Machine-learning estimates, not calculations

| Formula | Symmetry | Case | Functional | Result |
|---|---|---|---|---|
| zinc-blende SiGe | F-43m | In_Si substitution paired with antimony replacing a silicon atom, an ordered alloy | ML-predicted HSE06 | binding energy (positive if they attract) (In_Si(-1) + Sb_Si(+1) → In_Si–Sb_Si(0)) 0.2 eV |
| crystalline InGaZnO4, with Ga and Zn ordered in rows | - | Mn replacing a Ga atom next to substitutional Nb on the Zn sublattice | ML-HSE06 | binding energy of the pair in charge state +3 0.2 eV |